Learned estimates of DFT results for possibly hypothetical materials (not simulated directly)

We ran ML-DFT (r2SCAN) on Cu₃Mg₅TaN₆ (No. 31) and found that its mean electron mass is 0.57 electron masses.
When HfSnO4 (Cmmm) is calculated with ML-HSE06 with spin-orbit coupling where it matters, the mean electron mass is 0.36 electron masses.
We ran ML-r2SCAN+U on Li₂InNiF₆ (No. 1) and found that its mean electron mass is 2.13 electron masses.
When LiGd2Y2Ag3F16 (P-1) is calculated with ML-DFT (r2SCAN), the mean electron mass is 0.70 electron masses.
We ran ML-DFT (r2SCAN) on HfZrNbBiO₈ (No. 36) and found that its mean electron mass is 1.59 electron masses.
We ran ML-DFT (r2SCAN) on Ca2(SeO4)F2 (Pm) and found that its mean electron mass is 0.72 electron masses.
When Cd₃AsICl₂ (No. 6) is calculated with ML-r2SCAN+rVV10, the mean electron mass is 0.213 electron masses.
When Ba₄Sb₂O₉ (No. 14) is calculated with ML-DFT (r2SCAN), the mean electron mass is 0.47 electron masses.